Rough figures, taken from calculations and perturbed at random

formula; symmetry; system; theory; remark; transition level above valence band (-2/-4) [eV]
monoclinic hafnium(IV) oxide; P21/c, No. 14; nearest-neighbor Sn(Hf)–Sn(Hf) pair; approximate HSE; "some electrons of Sn_Hf–Sn_Hf(-4) may be the host's own; the host may rearrange around Sn_Hf–Sn_Hf(-4)"; 4.78